Rough figures, taken from calculations and perturbed at random

Q: What does approximate HSE06 give for one F atom in place of a host O atom next to one Ga atom in place of a host Zr atom in monoclinic ZrO2 (P21/c)?
A: The transition level above valence band (0/-2) is 4.96 eV.

Task: estimate the approximate r2SCAN result for Ga in interstitial configuration [+3] in La2O3 (hexagonal) (remark: The lowest form's or the saddle's largest moves, in the smaller cell and then in HSE06, add up to over 0.8 Å, so HSE06's value is less sure).
Answer: energy barrier for diffusion (excluding formation) (within the (0 0 1) plane) 0.42 eV

Task: estimate the approximate HSE06 result for a single Sn atom replacing Ga and the Zn_Ga substitutional defect side by side in β-Ga2O3.
Answer: ε(+2/+1) − E_V 0.05 eV

Task: estimate the approximate HSE06 result for a nearest-neighbor pair of Sc replacing a Hf atom and a La_Hf substitution in HfZrO4 (Pc) (an ordered alloy).
Answer: binding energy (positive if they attract) (Fermi level at the conduction band's bottom) -0.27 eV

Task: estimate the approximate r2SCAN result for As_i(-1) in HfO2 (P21/c) (monoclinic).
Answer: activation energy for migration (within the (1 0 0) plane) 1.33 eV

Q: What does approximate HSE06 give for the Mg_Si substitutional defect and Al occupying one Si site on neighbouring sites in 4H-SiC?
A: The energy gain upon Al_Si(-1) + Mg_Si(-1) → Al_Si–Mg_Si(-2) is -0.08 eV.

Task: estimate the approximate HSE06 result for a single Zn atom replacing Ga paired with the Zn_Ga substitutional defect at nearest-neighbour distance in InGaZnO4 (P2/m) (an ordered alloy).
Answer: location of ε(-1/-2) above the valence band edge 1.62 eV

Q: What does approximate HSE06 give for the Be_Al-S_N pair in wurtzite AlN?
A: The transition level below conduction band (+1/0) is 5.43 eV.

Q: What does approximate HSE06 give for He migration by the interstitial mechanism in Si (Fd-3m) (diamond-cubic, charge 0)?
A: The energy barrier for diffusion (excluding formation) (in all three dimensions) is 0.93 eV.

Q: What does approximate HSE06 give for the 1NN complex of the Nb_Ti substitutional defect with a vacancy on the O sublattice in anatase TiO2 (I41/amd)?
A: The defect-pair binding energy for Nb_Ti(+1) + v_O(+2) → Nb_Ti–v_O(+3) is -0.18 eV.

Q: What does approximate HSE06 give for the nearest-neighbour configuration of N substituting for B and N occupying one B site in bulk hexagonal BN?
A: The binding energy with pair and constituents neutral is 0.53 eV.

Q: What does approximate r2SCAN give for migration of interstitial Sn in SiO2 (P3221) (α-quartz, charge +2) (remark: The lowest form's or the saddle's largest moves, in the smaller cell and then in HSE06, add up to over 0.8 Å, so HSE06's value is less sure)?
A: The migration barrier (along [0 0 1]) is 0.22 eV.

Task: estimate the approximate HSE06 result for the C-on-Ge substitution adjacent to C at a site normally held by Ge in germanium.
Answer: binding energy in the neutral charge state -1.04 eV

Task: estimate the approximate HSE06 result for substitutional phosphorus on the silicon sublattice beside phosphorus on the silicon site in zircon, ZrSiO4 (remark: some electrons of P_Si–P_Si(-4) may be the host's own; P_Si–P_Si(-4) may not be converged).
Answer: E_C − ε(-2/-4) 0.36 eV

Q: What does approximate r2SCAN give for O_C + V_C complex in TaC (rock-salt)?
A: The migration barrier (in all three dimensions) is 3.09 eV.

Task: estimate the approximate HSE06 result for a complex of an interstitial H atom and Sn on the Ga sublattice at nearest-neighbour separation in wurtzite GaN.
Answer: binding energy (positive if they attract) (Sn_Ga(+1) + H_i(-1) → Sn_Ga–H_i(0)) 1.08 eV

Task: estimate the approximate HSE06 result for H at an interstitial site next to the H_i defect in Cu2O (Pn-3m) (remark: the host may rearrange around H_i–H_i(-2)).
Answer: transition level above valence band (0/-2) 2.11 eV

Task: estimate the approximate HSE06 result for the interstitial P atom in the -1 charge state in YOF (rhombohedral).
Answer: migration energy (in all three dimensions) 1.15 eV

Q: What does approximate r2SCAN give for mobile interstitial Co in charge state +1 in hafnon, HfSiO4 (unpaired electrons: 2) (remark: By the program's test, r2SCAN's top is a crossing of two electronic states, and not a smooth saddle)?
A: The kinetic barrier to long-range diffusion (along [0 0 1]) is 0.35 eV.

Q: What does approximate HSE06 give for a complex of B at a Si site and C in place of one Si atom in β-Si3N4?
A: The binding energy for B_Si(-1) + C_Si(0) → B_Si–C_Si(-1) is -0.25 eV.

Task: estimate the approximate r2SCAN result for mobile interstitial Fe [0] in zinc-blende AlAs (unpaired electrons: 2).
Answer: hopping barrier for long-range diffusion (in all three dimensions) 0.48 eV

Task: estimate the approximate HSE06 result for the V_C defect next to one Si atom in place of a host C atom in diamond.
Answer: ε(0/-1) − E_V 1.49 eV

Task: estimate the approximate r2SCAN result for interstitial Fe atoms in the +3 charge state in α-Al2O3 (unpaired electrons: 1) (remark: 1 of the search's elastic bands or relaxations gave no result, which could hide a lower path; If the spin changes on the way, to 3 unpaired electrons, the barrier in r2SCAN in the smaller cell could be as low as 3.35 eV; If the spin changes on the way, to 5 unpaired electrons, the barrier in r2SCAN could be as low as 2.87 eV; In HSE06 the form with 5 unpaired electrons is 0.38 eV lower, and its own barrier is 2.80 eV).
Answer: kinetic barrier to long-range diffusion (along [0 0 1]) 3.43 eV

Q: What does approximate HSE06 give for C on As's site next to Ga on As's site in zinc-blende GaAs (F-43m)?
A: The ε(+1/0) referenced to the valence band edge is -0.07 eV.